Surrogate-model predictions

Calculations on Ca on Al's site next to Ca on Al's site in θ-Al2O3 (C2/m) with estimated DFT-HSE06 yield a pair binding energy (positive if bound) for Fermi level at the valence band maximum of 0.34 eV.